Q: What does ML-r2SCAN+SOC give for La8H6I2O9F2 in P1?
A: The valence spin splitting coefficient α is 0.139 eV Å.

Task: estimate the ML-r2SCAN+SOC result for LuInSb5As5O18 in C2.
Answer: valence spin splitting coefficient α 0.067 eV Å

Q: What does ML-r2SCAN+SOC give for Li2C2O2N8·4H2O in P-1?
A: The valence spin splitting coefficient α is 0.000 eV Å.

Q: What does ML-r2SCAN+SOC give for Be3Ge2ZrN6 in C2/m?
A: The valence spin splitting coefficient α is 0.000 eV Å.

Task: estimate the ML-r2SCAN+SOC result for SrZr(PO4)2 in C2/m.
Answer: valence spin splitting coefficient α 0.000 eV Å

Task: estimate the ML-r2SCAN+SOC result for AtCl in Cmcm.
Answer: valence spin splitting coefficient α 0.000 eV Å

Q: What does ML-r2SCAN+SOC give for KLiZn2S3 in P42/mnm?
A: The valence spin splitting coefficient α is 0.000 eV Å.

Task: estimate the ML-r2SCAN+SOC result for Cs3HICl in P21/m.
Answer: valence spin splitting coefficient α 0.000 eV Å

Task: estimate the ML-r2SCAN+SOC result for C13H13FO3S in P-1.
Answer: valence spin splitting coefficient α 0.000 eV Å

Q: What does ML-r2SCAN+SOC give for CdZn2F6 in P-31m?
A: The valence spin splitting coefficient α is 0.000 eV Å.

Q: What does ML-r2SCAN+SOC give for Fr3KCd2Br8 in P-3m1?
A: The valence spin splitting coefficient α is 0.000 eV Å.

Task: estimate the ML-r2SCAN+SOC result for K3SrCd2F9 in P-3m1.
Answer: valence spin splitting coefficient α 0.000 eV Å

Task: estimate the ML-r2SCAN+SOC result for SrAgP in P63/mmc.
Answer: valence spin splitting coefficient α 0.000 eV Å

Task: estimate the ML-r2SCAN+SOC result for C12H8Zr2N4S3 in P2/c.
Answer: valence spin splitting coefficient α 0.000 eV Å

Task: estimate the ML-r2SCAN+SOC result for hafnium pyrovanadate in Pa-3.
Answer: valence spin splitting coefficient α 0.000 eV Å

Q: What does ML-r2SCAN+SOC give for Sr3Ca6As3PI3Cl3 in P21/c?
A: The valence spin splitting coefficient α is 0.000 eV Å.